{"formula": "Au2HfS3", "sg": "P-1, #2", "xc": "ML-r²SCAN+rVV10", "bulk modulus [GPa]": 49.7}
{"formula": "ordered KI0.75Cl0.25", "sg": "P2/c, #13", "xc": "ML-r²SCAN+rVV10", "electron effective mass [electron masses]": 0.37}
{"formula": "RuAs", "sg": "Pnma", "xc": "ML-r2SCAN meta-GGA", "formation energy [eV per atom]": -0.30}
{"formula": "SbPSe4", "sg": "Amm2, #38", "xc": "ML-HSE06 hybrid DFT", "estimated band gap [eV]": 1.45}
{"formula": "HfIr3H", "sg": "Pm-3m, #221", "xc": "ML-r2SCAN meta-GGA", "bulk modulus [GPa]": 296}
{"formula": "Zr5As2O15", "sg": "P42/mnm, #136", "xc": "ML-DFT-LDA", "estimated band gap [eV]": 2.60}
{"formula": "AuYSiS4", "sg": "I-4, #82", "case": "(100) face, from the bulk band edges", "xc": "ML-HSE06 hybrid DFT", "ionization energy [eV]": 6.76}
{"formula": "amorphous Sn–As–Se–S (18 at.% Sn, 24 at.% As, 23 at.% Se and 35 at.% S)", "xc": "ML-r²SCAN+D3", "remark": "a learned potential made the glass", "formation energy [eV/atom]": -0.15}